Compound; Method; Remark; Electron barrier [eV]
monolayer GaS on Mg(10-10); ML-r2SCAN+rVV10 with HSE06 band edges; this method failed a lab check; 0.3
monolayer WSe2 on Ag(111); ML-r2SCAN+rVV10 with HSE06 band edges; this method failed a lab check; 0.5
single-layer BiOCl/Pt(100); ML-r2SCAN+rVV10 with HSE06 band edges; this method failed a lab check; 0.2
single-layer SnSe2/Ag(110); ML-r2SCAN+rVV10 with HSE06 band edges; this method failed a lab check; 0.0
single-layer MoSe2/Ir(100); ML-r2SCAN+rVV10 with HSE06 band edges; this method failed a lab check; 0.9
single-layer SnO/NbS2; ML-r2SCAN+rVV10 with HSE06 band edges; this method failed a lab check; 3.2
single-layer α-In2Se3 (octahedral In down)/Sb(0001); ML-r2SCAN+rVV10 with HSE06 band edges; this method failed a lab check; -0.4
single-layer α-In2Se3 (tetrahedral In down)/Sn(101); ML-r2SCAN+rVV10 with HSE06 band edges; this method failed a lab check; 0.3
single-layer MoTe2/TiSe2; ML-r2SCAN+rVV10 with HSE06 band edges; this method failed a lab check; 1.4
monolayer HfSe2 on Ir(110); ML-r2SCAN+rVV10 with HSE06 band edges; this method failed a lab check; 0.4
monolayer HfS2 on PdTe2; ML-r2SCAN+rVV10 with HSE06 band edges; this method failed a lab check; 0.3
single-layer phosphorene/Ti(0001); ML-r2SCAN+rVV10 with HSE06 band edges; this method failed a lab check; 0.8
monolayer InSe on Ru(10-10); ML-r2SCAN+rVV10 with HSE06 band edges; this method failed a lab check; 1.0
single-layer GaS/Ir(110); ML-r2SCAN+rVV10 with HSE06 band edges; this method failed a lab check; 0.9
single-layer ZrNCl/Rh(100); ML-r2SCAN+rVV10 with HSE06 band edges; this method failed a lab check; 0.2
single-layer antimonene/Re(0001); ML-r2SCAN+rVV10 with HSE06 band edges; this method failed a lab check; 0.8